We used a machine-learned model to estimate what the named method would give for every value below; these are not calculations or measurements. Some random noise has been added.

For reference, the surrogate r2SCAN energy of segregation (dopant at the optimal interface site minus dopant in the semiconductor) for the Fe_i defect at the junction of Ga (α-gallium) and Si(111) (remark: an idealized interface) is -1.83 eV.
For the PtGe/Si(001) heterointerface hosting the N_Si substitutional defect (remark: an idealized interface), the surrogate r2SCAN interfacial segregation energy is about -2.2 eV.
The surrogate r2SCAN data give the interface segregation energy for an interface between VIr and Si(001) containing Te occupying one Si site (remark: an idealized interface) as -1.0 eV.
Here the interfacial segregation energy for the Cl_i defect at the interface that SiGe(001) forms with VPd3 (remark: an idealized interface) is given by surrogate r2SCAN as -2.2 eV.
Q: What is the surrogate r2SCAN energy of segregation (dopant at the optimal interface site minus dopant in the semiconductor) for one Ga atom in place of a host Si atom at the junction of Mo and Si(110) (remark: an idealized interface)? A: about -1.1 eV.
Next is S on the Si sublattice at the boundary between Si(001) and a film of amorphous Zr0.6Tm0.4O1.54N0.17 (remark: an idealized interface; a learned potential made the glass), where surrogate r2SCAN puts the segregation energy at -2.0 eV.
This section concerns one C atom in an interstitial position in the interfacial region of ZrGe2/Ge(111) (remark: an idealized interface), whose segregation energy (negative when the best interface site is more stable than a site inside the semiconductor) in surrogate r2SCAN is -2.29 eV.
If surrogate r2SCAN is used for a single Hf interstitial sitting between the TiAl film and the Si(110) surface (remark: an idealized interface), the resulting segregation energy (negative when the best interface site is more stable than a site inside the semiconductor) is about -4.47 eV.
The short answer is that the surrogate r2SCAN best-site segregation energy for C occupying one Si site at the Si(001) face beneath a layer of LaGa2 (relaxed from COD 8101139) (remark: an idealized interface) is -0.8 eV.
Within surrogate r2SCAN, the interfacial segregation energy for Ag at an interstitial site at the boundary between SiGe3(001) and a film of amorphous Tm0.7Al0.3O0.91N0.39 (remark: an idealized interface; a learned potential made the glass) comes to -2.0 eV.
According to surrogate r2SCAN, the segregation energy (minimum dopant energy over interface sites minus its energy within the semiconductor) for an extra Ta atom between lattice sites at the Si(111) face beneath a layer of Mo3Ge (remark: an idealized interface) equals -2.8 eV.
For the segregation energy (minimum dopant energy over interface sites minus its energy within the semiconductor) of the N interstitial at the interface that Si(111) forms with Bi (remark: an idealized interface), surrogate r2SCAN yields -0.50 eV.
The segregation energy (dopant energy at the best interface site minus that inside the semiconductor) that surrogate r2SCAN assigns to a single C atom replacing Si at an interface site in the Ti5Sn3/Si(001) stack (remark: an idealized interface) is -1.2 eV.
The surrogate r2SCAN prediction for the interface segregation energy of one Mo atom in an interstitial position at the Si(001) face beneath a layer of TiSe (remark: an idealized interface) is about -1.51 eV.
The surrogate r2SCAN functional places the segregation energy for Ti at an interstitial site at the interface that Si(001) forms with amorphous SiO1.22N0.52 (remark: an idealized interface; a learned potential made the glass) at -0.6 eV.
As for a substitutional Ge atom at the buried interface of Hf4CuSi4 (relaxed from COD 7213544)-covered Si(110) (remark: an idealized interface), the segregation energy per dopant atom with surrogate r2SCAN comes out at -0.3 eV.
